HfSiO4/Cu3Zn interface | ML-DFT-r2SCAN (remark: a learned potential made the glass; this method failed a lab check) | effective work function: 4.19 eV
SrRuAl4 (Pmma) | ML-DFT-r2SCAN | resistivity at 300 K: 30.4 μΩ cm
Mg30HgZnSe31 (Pm) | ML-r2SCAN+rVV10 | hole mass: 1.76 m_e
Ca2O(SO4) (P21/c) | ML-DFT-r2SCAN | shear modulus: 31.5 GPa
Ir3Pd (Fm-3m), Ir diffusing interstitially, path: the easiest | ML-r2SCAN on a learned potential's paths | migration barrier: 0.78 eV
SrP2O6 (Cm) | ML-DFT-r2SCAN (remark: without LO-TO splitting) | highest zone-center phonon: 1290 cm-1
alpha-chromium metal, isolated In solute atom | ML-DFT-r2SCAN | heat of solution from its element: 1.23 eV
Ga27As26N (P1), Co-on-Ga substitution, at the defect's most favorable μ limit | ML-r2SCAN with HSE06 band edges (remark: further charges may be stable) | formation energy with Fermi level in mid gap: 1.15 eV
In0.6875Ga0.3125As–In0.875Ga0.125As0.5P0.5 heterointerface (substrate: InAs0.6875P0.3125(110)) | ML-HSE06+SOC (remark: this method failed a lab check) | electron barrier from the first layer into the second: 0.18 eV
Im-3m Fe(110) on F-43m CdS(100), fit 2 | ML-r2SCAN+rVV10 with HSE06 band edges (remark: this method failed a lab check) | electron barrier: 0.63 eV
YAc3O6 (R-3) | ML-r2SCAN+rVV10 | mean lattice thermal conductivity with one isotope of each element at 300 K by the Boltzmann equation in r2SCAN: 6.7 W/(m K)
La8Mg2FePd (F-43m) | ML-DFT-r2SCAN | plasma frequency: 1.58 eV
Cd3ScRhO6 (R-3c), Rh/Sc site exchange, charge: 0 | ML-DFT-r2SCAN | energy to exchange two nearby atoms: 1.27 eV
Rb2CaPbF6 (Fm-3m), (110) facet | ML-r2SCAN+U | ionization potential: 6.60 eV
Pr3HoIn16Ir4 (R-3), (01-12) facet | ML-r2SCAN+rVV10 | work function: 3.96 eV
GaSbAtBr3 (C2/m) | ML-r2SCAN and r2SCAN+rVV10 | static dielectric constant: 13.5
Ti2TaPt2CuAl2 (P-4m2) | ML-DFT-r2SCAN | plasma frequency: 2.77 eV
Mg4Sc5Zr (P4/mmm) | ML-DFT-r2SCAN | shear modulus: 29.8 GPa
Sr3Ge2B6O16 (P-1), neutral Sr vacancy, Sr-rich conditions | ML-DFT-r2SCAN | formation energy: 11.19 eV
K(110) on a CaTiO3(001) substrate | ML-r2SCAN+rVV10 (remark: this method failed a lab check) | work of separation: 0.70 J/m²
Pb(111) on a WO3(−101) substrate | ML-r2SCAN+rVV10 with HSE06 band edges | electron barrier: 0.08 eV
MgCd2Sb6 (F222), (053) surface | ML-r2SCAN+rVV10 | ionization potential: 4.73 eV
caesium ruthenate (Cs2RuO4) (Pnma), (102) facet | ML-DFT-r2SCAN | surface energy: 0.22 J/m2
V3Ga3Ni4Pd2 (Pmn21), neutral Pd vacancy, Pd-rich conditions | ML-DFT-r2SCAN | formation energy: 1.49 eV